# ML estimates for known or invented materials

Formula	Symmetry	Functional	ion-clamped dielectric constant
triclinic BaGa$_{2}$GeSe$_{6}$	P1	ML-r2SCAN and r2SCAN+rVV10	6.46